Approximate values from a learned model for possibly hypothetical materials (not first-principles results)

At the ML-r2SCAN+rVV10 level, orthorhombic HgBeSe2 (space group Pmc21) (at 300 K) shows an isotopically pure lattice thermal conductivity of 1.84 W/(m K).